Cl4 Lu1 Na10 O7 P1 (Pnma, #62)
functional: ML-r²SCAN
electron effective mass: 0.49 m0

B5 Co1 O10 Y1 (P2₁/c, #14), Y/Co site exchange, charge: 0
functional: ML-r2SCAN+U
antisite pair formation energy (nearby sites): 2.15 eV

WC-type MoP(0001)/tetragonal Ba₂TiSi₂O₈(100)
functional: ML-r2SCAN+rVV10 with HSE06 band edges
remark: this method failed a lab check
Schottky barrier Φ_n: 1.30 eV

Ag1 Au1 Si1 Zn1 (F-43m, #216)
functional: ML-r²SCAN
ħω_p: 6.55 eV

Ba8Zn8BiSb7Te32 (P-1)
functional: ML-r2SCAN and r2SCAN+rVV10
static dielectric constant: 23.7

amorphous Al46Ga26P18Mg10 oxide
functional: ML-r²SCAN
remark: a learned potential made the glass
static k value: 7.9

Co1 F6 Ir1 Li1 (P-31c, #163)
functional: ML-r2SCAN+U
heat of formation: -2.21 eV atom⁻¹

Nb7CuNi6Ge2 (Pmmm), (001) surface
functional: ML-RPBE
E_ads(H) from RPBE: -0.60 eV